README: all listed values are machine-learned estimates of what the stated method would give and should not be cited as calculations or measurements. Some random noise has been added.

The ML-predicted HSE06 value of the pair dissociation energy (energy needed to split the neutral pair into isolated neutral defects) for CeO2 (Fm-3m) containing the Nb interstitial and substitutional Zr on the Ce site as nearest neighbours is 1.5 eV.
With ML-predicted HSE06, the binding energy (neutral pair relative to its separate neutral parts, positive if bound) for H at a site normally held by O and one Ni atom in place of a host Zr atom on neighbouring sites in monoclinic ZrO2 is 1.48 eV.
We consider a complex of interstitial F and Cr at an interstitial site at nearest-neighbour separation in Cu2O (Pn-3m), for which the ML-predicted HSE06 binding energy (cost of moving the two defects far apart, all species neutral) is 2.4 eV.
The predicted neutral complex binding energy for a pair of adjacent defects in BAs comprising a vacancy on the As sublattice and Si substituting for As, using ML-predicted HSE06, is 0.77 eV.
Q: What is the ML-predicted HSE06 pair binding energy (energy of the isolated neutral defects minus that of the neutral pair) for ZnSe (F-43m) with an interstitial Ti atom sitting right next to one O atom in place of a host Se atom? A: 1.46 eV.
For the pair binding energy (neutral charge states, negative if unbound) for S substituting for O in the first coordination shell of Si occupying one Y site in Y2O3 (Ia-3), the ML-predicted HSE06 value is 1.2 eV.
We consider interstitial Cu and the Ni interstitial on neighbouring sites in zinc-blende AlAs, for which the ML-predicted HSE06 neutral-pair binding energy (positive when the pair is more stable than its separate neutral parts) is 0.45 eV.
With the ML-predicted HSE06 functional, the pair binding energy for substitutional Br on the As site and the Pt_Ga substitutional defect on neighbouring sites in GaAs (F-43m) (remark: all defects neutral) works out to 0.5 eV.
What does ML-predicted HSE06 give for the pair binding energy (energy of the isolated neutral defects minus that of the neutral pair) of the first-neighbour pair formed by a single F interstitial and the Ta interstitial in ZnO? about 3.7 eV.
Question: For the nearest-neighbour configuration of the B_i defect and one Sc atom in place of a host B atom in cubic BN, what is the neutral complex binding energy in ML-predicted HSE06? Answer: about 0.32 eV.
Result for a vacancy left by a missing Zn atom and one Ag atom in an interstitial position in adjacent positions in the wurtzite ZnO lattice, ML-predicted HSE06 level, neutral-state binding energy: 5.1 eV.
The table lists the ML-predicted HSE06 association energy (energy released on pairing, with all species neutral) for the Co_Hf substitutional defect directly beside a single Be atom replacing Zr in HfZrO4 as about 0.6 eV.
The ML-predicted HSE06 data give the neutral-pair binding energy for a defect pair in CeO2 with Co occupying one Ce site next to the Ce vacancy as about -0.3 eV.
Estimated neutral-pair binding energy (positive when the pair is more stable than its separate neutral parts) for one Ru atom in place of a host Si atom in the first coordination shell of an interstitial Cr atom in 4H-SiC (ML-predicted HSE06): about 3.4 eV.
Density functional theory with ML-predicted HSE06 puts the pair binding energy for the Y_Cu substitutional defect and an interstitial Pt atom on neighbouring sites in cuprite Cu2O (remark: all defects neutral) at 1.35 eV.
